Calculated results with some random noise added

## orthorhombic HfO₂ in Pca2₁, no. 29, Al(Hf)-Si(Hf) complex
approximate HSE06 results
remark: the host may rearrange around Al_Hf–Si_Hf(+1)
transition level above valence band (+1/0): 1.53 eV